Neither calculated nor measured, every value below is a machine-learned model's estimate of what the named method would find. Some random noise has been added.

For reference, the ML-HSE06 pair binding strength (energy by which the neutral pair lies below its separate neutral constituents) for La2O3 (P-3m1) containing the C_O substitutional defect and the Li_i defect as nearest neighbours is 3.35 eV.
Result for one B atom in place of a host Si atom at the interface of Si(111) with an overlayer of PtSn (remark: an idealized interface), ML-r2SCAN level, bulk-to-interface segregation energy: about -0.84 eV.
For the interface segregation energy (referenced to the dopant inside the semiconductor, negative if the best interface site attracts it) for the Zn-on-Ge substitution at the plane of contact between TiPt3 (relaxed from COD 1539263) and Ge(001) (remark: an idealized interface), the ML-r2SCAN value is -1.0 eV.
For one In atom in place of a host Ge atom directly beside a single C interstitial in Ge (Fd-3m), the neutral binding energy (referenced to the two isolated neutral defects, positive if pairing is favoured) at the ML-HSE06 level of theory is about 1.01 eV.
Checked the ML-r2SCAN segregation energy per atom (most stable interface position minus a position inside the semiconductor) for Ir2Si on Si(111) with one Ta atom in an interstitial position at the interface (remark: an idealized interface) and got about -3.08 eV.
System: C occupying one Zr site and the Al_i defect side by side in ZrO2 (P21/c); functional: ML-HSE06; pair binding energy (neutral charge states, negative if unbound): about 3.2 eV.
With the ML-r2SCAN functional, the minimum segregation energy (interface minus semiconductor interior, at the most favourable site) for the Li interstitial at the plane of contact between amorphous Nb2O5 and Si(001) (remark: an idealized interface; a learned potential made the glass) works out to about -1.8 eV.
Property: work of separation (relaxed separated slabs minus the joined interface, per unit area, with the impurity on its preferred side); system: a film of K(110) on B-ended CuAl2-type Ta2B(001) with 1.0e15 atoms/cm² of N at the interface (remark: not checked against measurements); ML-r2SCAN value: about 1.3 J/m².
The entry for an interface between PdGe and Si(111) containing an extra Al atom between lattice sites (remark: an idealized interface) records the ML-r2SCAN interface segregation energy (lowest-energy interface site minus semiconductor bulk site) as about -1.98 eV.
Using ML-HSE06, we find that the binding energy (neutral pair relative to its separate neutral parts, positive if bound) for Bi on the Mo sublattice directly beside the Zn adatom in monolayer MoSe2 is about 2.8 eV.
The ML-HSE06 number for the pair binding energy (neutral charge states, negative if unbound) of the 1NN complex of a single H atom replacing O with the Cr_i defect in fluorite CeO2 is about 2.2 eV.
